## a-Si21.6Sr20.8O45N12.7
an ML model of a learned potential results
density: 3.7 g/cm^3

## amorphous germanium-silicon-antimony-tellurium-selenium (21 at.% Ge, 3 at.% Si, 4 at.% Sb, 63 at.% Te and 9 at.% Se)
an ML model of a learned potential results
density: 5.2 g/cm^3

## a-Si21.9Sr10.5Sc4.7Ti2O52.4N8.5
an ML model of a learned potential results
density: 3.3 g/cm^3

## a-Ti24.4Si12.5O41.6N21.5
an ML model of a learned potential results
density: 3.8 g/cm^3

## amorphous Si61Ti39 oxynitride with 12% N
an ML model of a learned potential results
density: 2.9 g/cm^3

## a-Al-La-Si-Sc-O (cation ratio Al:La:Si:Sc = 49:33:9:9)
an ML model of a learned potential results
density: 4.3 g/cm^3

## amorphous germanium-antimony-sulfur (42 at.% Ge, 18 at.% Sb and 40 at.% S)
an ML model of a learned potential results
density: 4.2 g/cm^3

## a-Al23.7Ti17.2O37.2N21.9
an ML model of a learned potential results
density: 3.7 g/cm^3

## amorphous Al40Ga38Y22 oxide
an ML model of a learned potential results
density: 4.0 g/cm^3

## amorphous Sr-doped SiO2 (17 cation % Sr)
an ML model of a learned potential results
density: 2.6 g/cm^3

## amorphous As32Ge14Sb12Te38Se4
an ML model of a learned potential results
density: 5.3 g/cm^3

## a-Si-Ti-Ta-La-O (cation ratio Si:Ti:Ta:La = 34:35:26:5)
an ML model of a learned potential results
density: 4.4 g/cm^3

## amorphous antimony-selenium (39 at.% Sb and 61 at.% Se)
an ML model of a learned potential results
density: 5.2 g/cm^3

## amorphous Mg-doped SiO2 (12 cation % Mg)
an ML model of a learned potential results
density: 2.2 g/cm^3

## amorphous arsenic-tellurium (26 at.% As and 74 at.% Te)
an ML model of a learned potential results
density: 5.6 g/cm^3

## a-Si25.7La12.7O43.7N17.9
an ML model of a learned potential results
density: 4.1 g/cm^3

## a-Al-Si-W-Ti-O (cation ratio Al:Si:W:Ti = 65:16:15:4)
an ML model of a learned potential results
density: 3.4 g/cm^3

## a-Y-Si-Ta-O (cation ratio Y:Si:Ta = 49:36:15)
an ML model of a learned potential results
density: 4.7 g/cm^3

## a-La-Si-Al-O (cation ratio La:Si:Al = 69:16:15)
an ML model of a learned potential results
density: 5.3 g/cm^3

## amorphous Al47Sc25Sb21Sr7 oxide
an ML model of a learned potential results
density: 3.8 g/cm^3

## a-Al39.3Sr4.9O39.6N16.2
an ML model of a learned potential results
density: 3.2 g/cm^3

## a-Si-La-O (cation ratio Si:La = 61:39)
an ML model of a learned potential results
density: 4.0 g/cm^3

## amorphous As66La34 oxide
an ML model of a learned potential results
density: 4.6 g/cm^3

## amorphous antimony-selenium (27 at.% Sb and 73 at.% Se)
an ML model of a learned potential results
density: 5.0 g/cm^3